Surrogate-model predictions for materials that may not exist (not calculations):

formula	symmetry	theory	strongest infrared line wavenumber [cm-1]
Gd2CaO4	Imma	ML-r²SCAN	236